# Properties predicted by machine learning for possibly hypothetical materials

- NiCoGe2 in Pmc21, (110) surface: ML-RPBE adsorption energy of H by RPBE -0.2 eV
- CrNi5P in P4/mmm, (112) surface: ML-RPBE adsorption energy of H by RPBE -0.7 eV
- UMoSe₃ in Pnma, orthorhombic, (121) surface: ML-RPBE adsorption energy of O by RPBE -1.3 eV
- Cr8Ge3Rh21 in P2, (10-2) surface: ML-r²SCAN adsorption energy of S by r2SCAN -2.6 eV
- BaTi3N in Pm, (001) surface: ML-RPBE adsorption energy of H by RPBE -0.6 eV
- VTe₂ in P3̄m1, trigonal, (0001) surface: an ML model of the study of adsorption in HSE06 (starting from r²SCAN's structures) adsorption energy of H by HSE06 0.5 eV
- Au₃As in I4/mmm, tetragonal, (101) surface: an ML model of the study of adsorption in HSE06+D4 (starting from r²SCAN's structures) adsorption energy of S by HSE06+D4 -0.2 eV
- Ca2Pt3In in R-3m, (01-18) surface: ML-RPBE adsorption energy of Cl by RPBE -1.9 eV
- Ni₂AsS₂ in P6₃/mmc, hexagonal, (101̄3) surface: ML-RPBE adsorption energy of O by RPBE 1.2 eV
- Co in P6₃/mmc, hexagonal, (0001) surface: ML-RPBE adsorption energy of OH by RPBE -0.1 eV
- La₃NiAlO₇ in P6₃, hexagonal, (112̄0) surface: an ML model of the study of adsorption in HSE06 (starting from r²SCAN's structures) adsorption energy of H2O by HSE06 -1.0 eV
- VAl₃ in P4₂/mnm, tetragonal, (301) surface: ML-r²SCAN adsorption energy of CH3 by r2SCAN 0.1 eV